Estimated by a model fitted to DFT

* Cmcm CaTi2O4(001)/P2_13 OsSi(100) stack: ML-estimated r2SCAN+rVV10 (remark: this method failed a lab check: work of separation) work of separation 2.4 J/m²